Values estimated by a neural network for known or invented materials (not calculations):

When FeRu3Al2 (Cmmm) is calculated with ML-r2SCAN, the bulk modulus K is 229 GPa.
When GaZn$_2$Ag$_8$ (#65) is calculated with ML-PBEsol, the bulk modulus K is 110 GPa.
When NiCdK$_2$As$_6$ (#2) is calculated with ML-r2SCAN+rVV10, the bulk modulus K is 28.9 GPa.
When Sr3Mg12InGa4Au6 (Amm2) is calculated with ML-r2SCAN, the bulk modulus K is 56 GPa.